Rough figures, taken from calculations and perturbed at random.

For Al0.5625Ga0.4375N/GaN on Al0.5625Ga0.4375N(0001), we find the approximate HSE06+SOC conduction band step from Al0.5625Ga0.4375N to GaN to be -0.62 eV.
Result for the junction between β-(AlxGa1−x)2O3 (x = 0.125) and β-AlInxGa1−xO3 (x = 0.25), coherently strained to (010)-oriented β-Al0.25Ga1.75O3, approximate dielectric-dependent hybrid+SOC level, conduction band step from β-Al0.25Ga1.75O3 to β-AlIn0.25Ga0.75O3: 0.34 eV.
The approximate HSE06+SOC prediction for the conduction band step from ZnS0.3125Se0.6875 to ZnSe of the junction between ZnS1−xSex (x = 0.6875) and ZnSe, coherently strained to (001)-oriented ZnS0.3125Se0.6875 is about -0.3 eV.
Property: conduction band step from In0.625Ga0.375P to In0.5625Al0.4375P; system: the junction between InxGa1−xP (x = 0.625) and InxAl1−xP (x = 0.5625), coherently strained to (110)-oriented InP; approximate HSE06+SOC value: about 0.46 eV.
In this work, the conduction band step from β-AlGaO3 to β-Al0.25Ga1.75O3 for the junction between β-AlGaO3 and β-(AlxGa1−x)2O3 (x = 0.125), coherently strained to (001)-oriented β-Ga2O3 at the approximate dielectric-dependent hybrid+SOC level is -0.93 eV.
Within approximate HSE06+SOC, the conduction band step from Si0.65625Ge0.34375 to Si for Si0.65625Ge0.34375/Si on Si0.75Ge0.25(110) comes to about 0.0 eV.
The approximate HSE06+SOC data give the conduction band step from InAs to Hg0.3125Zn0.6875Se0.75Te0.25 for the junction between InAs and Hg0.3125Zn0.6875Se0.75Te0.25, coherently strained to (110)-oriented Cd0.0625Mg0.9375Se (remark: this method failed a lab check: barrier for electrons) as 0.29 eV.
If approximate HSE06+SOC is used for the junction between AlAs1−xSbx (x = 0.1875) and InxGa1−xAs (x = 0.875), coherently strained to (001)-oriented InP, the resulting conduction band step from AlAs0.8125Sb0.1875 to In0.875Ga0.125As is -0.8 eV.
For the conduction band step from AlSb to In0.75Ga0.25As0.5625Sb0.4375 for AlSb/In0.75Ga0.25As0.5625Sb0.4375 on GaSb(110), the approximate HSE06+SOC value is -1.13 eV.
The approximate HSE06+SOC conduction band step from Hg0.4375Mg0.5625S to Al0.1875Ga0.8125P0.5625Sb0.4375 for the junction between HgxMg1−xS (x = 0.4375) and Al0.1875Ga0.8125P0.5625Sb0.4375, coherently strained to (110)-oriented Hg0.4375Mg0.5625S (remark: this method failed a lab check: barrier for electrons) is 0.69 eV.
According to approximate HSE06+SOC, the conduction band step from In0.0625Al0.9375P to GaAs0.375P0.625 for the junction between InxAl1−xP (x = 0.0625) and GaAs1−xPx (x = 0.625), coherently strained to (001)-oriented GaP equals 0.71 eV.
Entry for the junction between GaAs1−xSbx (x = 0.5) and AlxGa1−xSb (x = 0.25), coherently strained to (001)-oriented InAs: approximate HSE06+SOC conduction band step from GaAs0.5Sb0.5 to Al0.25Ga0.75Sb = about 0.7 eV.
The approximate HSE06+SOC data give the conduction band step from InAs0.5P0.5 to InAs0.8125P0.1875 for the junction between InAs1−xPx (x = 0.5) and InAs1−xPx (x = 0.1875), coherently strained to (001)-oriented GaSb as about -0.45 eV.
In this work, the conduction band step from Si0.71875Ge0.28125 to Si0.5Ge0.5 for the junction between Si1−xGex (x = 0.28125) and Si1−xGex (x = 0.5), coherently strained to (110)-oriented Si0.5Ge0.5 at the approximate HSE06+SOC level is 0.1 eV.
Density functional theory with approximate HSE06+SOC puts the conduction band step from InP0.8125Sb0.1875 to AlP0.375Sb0.625 for the junction between InP1−xSbx (x = 0.1875) and AlP1−xSbx (x = 0.625), coherently strained to (001)-oriented InP at about 0.63 eV.
